# A fitted model's guesses for known or invented materials

[ML-PBEsol+U] orthorhombic SrZnOSe in P212121, #19: low-frequency dielectric constant = 11